Estimates, from a fitted model

Columns: ML-estimated band gap energy [eV]; ML-estimated bulk modulus [GPa]
TaAsFe: 0.79 191
K₀.₀₆Na₀.₉₄VSe₂: 0.77 53
Zn6Se5F2: 2.51 52
Al₁.₄Co₀.₆O₃: 3.30 234
Cs₁.₉Rb₀.₁Cd₃Te₄: 2.42 18.5
Pt₂O₆: 1.46 102
Zn₀.₉₇Cd₀.₀₃S: 3.57 76
Ca0.98Mn0.02O: 5.81 117
Na₂Al₂SnS₆: 2.87 23.3
BeP₀.₈Au₀.₂: 1.25 108
CsK4MgTi2Cl15: 2.56 16.2
Gd₂S₄O₁₁: 5.21 35.6
Ba9Cd8Rb6Se6Te14: 2.19 22.0
GaAs₀.₈₅Sb₀.₁₅: 1.03 71
Cs₂VSe₄Ag: 1.41 16.8
Lu₂GeI₂: 0.59 29.2
K₀.₀₉Li₀.₉₁AlO₂: 7.51 91
S0.9Te0.1: 2.27 11.3
Tl₄Ge₀.₀₈Sn₀.₉₂Se₄: 1.25 19.5
Si₀.₀₁Ge₀.₉₉: 0.72 73
SrCu2S2: 2.50 71
NdCoS₃: 0.70 84
N₀.₀₂C₀.₉₈: 3.52 243
Ca10B6PS18F7: 3.48 45.5